Provenance: each value below was estimated by a machine-learned model emulating the named method, and none was calculated or measured. Some random noise has been added.

Entry for the Cu_Ge substitutional defect with Mo on the Ge sublattice as its nearest neighbour in Ge (Fd-3m): ML-estimated HSE06 binding energy (cost of moving the two defects far apart, all species neutral) = about 0.17 eV.
The pair binding energy that ML-estimated HSE06 assigns to a complex of substitutional Mg and P on a host lattice site at nearest-neighbour separation in silicon (remark: all defects neutral) is 2.4 eV.
When Au at an interstitial site directly beside In on the Ge sublattice in SiGe is treated with ML-estimated HSE06, the complex binding energy (sum of the two neutral formation energies minus that of the neutral pair) is 0.7 eV.
The neutral binding energy (referenced to the two isolated neutral defects, positive if pairing is favoured) for germanium containing Co occupying one Ge site and Mo occupying one Ge site as nearest neighbours, according to ML-estimated HSE06, is 0.9 eV.
